crystal  space group  theory  estimated band gap [eV]
Ti₂N₂Se  No. 164  ML-HSE06  0.03
BaYBO₄  No. 11  ML-HSE06  5.84
Y₇ThScMo₂N₁₂  No. 164  ML-HSE06  0.15
HMnAlO₄  No. 59  ML-HSE06  2.96
Mn₃LaO₆  No. 146  ML-HSE06  1.75
SnNi₂O₃  No. 164  ML-HSE06  0.66
CaNiV₄O₁₂  No. 5  ML-HSE06  3.90
ZnRu(NH3)4(NO)(OH)Cl4  Cmc21  ML-HSE06  4.01
La₉YIn₃C₃  No. 160  ML-HSE06  0.00
Sr₂CdWO₆  No. 14  ML-HSE06  4.67
Be3Si2Ge4As3P7  Pca21  ML-GW (G0W0@HSE06)  1.51
Sc₃Cr₅O₁₂  No. 217  ML-HSE06  4.01